Surrogate-model predictions

Task: estimate the ML-predicted r2SCAN+rVV10 result for cubic K2SnCl6(100)/cubic SrO(100).
Answer: work of separation W_sep 0.28 J/m^2

Task: estimate the ML-predicted r2SCAN+rVV10 result for Pm-3m PrB6(111) on F-43m ZnSe(110) (remark: this method failed a lab check: work of separation).
Answer: work of separation W_sep 0.51 J/m^2

Task: estimate the ML-predicted r2SCAN+rVV10 result for Fe(110) on top of NbO(110) (remark: this method has passed no lab check, and failed one on pairs that react).
Answer: work of separation W_sep 3.51 J/m^2

Task: estimate the ML-predicted r2SCAN+rVV10 result for hexagonal Cd(10-10)/tetragonal AgAlS2(101) (remark: this method failed a lab check: work of separation).
Answer: work of separation W_sep 0.91 J/m^2

Q: What does ML-predicted r2SCAN+rVV10 give for inverse perovskite Ti3AlN(110)/trigonal Ag2F(10-10)?
A: The work of separation W_sep is 3.97 J/m^2.

Task: estimate the ML-predicted r2SCAN+rVV10 result for trigonal Sb2Te(0001)/orthorhombic ScSi(001).
Answer: work of separation W_sep 0.94 J/m^2

Q: What does ML-predicted r2SCAN+rVV10 give for cubic AlAs(110)/trigonal CaMg2Bi2(0001)?
A: The work of separation W_sep is 0.82 J/m^2.

Q: What does ML-predicted r2SCAN+rVV10 give for hexagonal Ru(10-10)/tetragonal AgAlSe2(110) (remark: this method failed a lab check: work of separation)?
A: The work of separation W_sep is 2.23 J/m^2.

Task: estimate the ML-predicted r2SCAN+rVV10 result for I4/mcm Zr2Ni(211) on P63/mmc WB2(0001).
Answer: work of separation W_sep 5.31 J/m^2

Q: What does ML-predicted r2SCAN+rVV10 give for F-43m CdSe(100) on F-43m TiPtSn(100)?
A: The work of separation W_sep is 1.76 J/m^2.

Task: estimate the ML-predicted r2SCAN+rVV10 result for tetragonal Cu2CdSnS4(001)/orthorhombic SiS2(110).
Answer: work of separation W_sep 0.19 J/m^2

Q: What does ML-predicted r2SCAN+rVV10 give for body-centered cubic K(100)/cubic BeSe(110) (remark: this method failed a lab check: work of separation)?
A: The work of separation W_sep is 0.57 J/m^2.